# Estimates from a network trained on simulations for materials that may not exist

Sc2NbV2C4 (space group P-3m1, No. 164) by ML-r2SCAN meta-GGA → formation energy per atom -0.66 eV per atom